Estimated by a model fitted to DFT

At the surrogate r2SCAN+rVV10 level, a Ba3W2O9(01-12)/YCrO3(100) stack shows an ideal work of separation (W_sep) of 1.08 J/m^2. At the surrogate r2SCAN+rVV10 level, a LaNi2(110)/Gd2Ti2O7(110) stack (remark: this method failed a lab check: work of separation) shows an ideal work of separation (W_sep) of 1.78 J/m^2.